Surrogate-model predictions

orthorhombic Ti3B4(001)/cubic NiSi2(110) interface by estimated r2SCAN+rVV10 → interface separation energy 3.19 J/m²
tetragonal Ti2N(111)/orthorhombic Cu3Al(100) interface by estimated r2SCAN+rVV10 → interface separation energy 3.3 J/m²
CuPd(110)/TiSi-terminated Ti5Si3(0001) interface by estimated r2SCAN+rVV10 (remark: this method has passed no lab check, and failed one on pairs that react) → work of interfacial separation per unit area 3.79 J/m²
Y(0001)/NbSi2(0001) interface by estimated r2SCAN+rVV10 (remark: this method has passed no lab check, and failed one on pairs that react) → work of interfacial separation per unit area 3.21 J/m²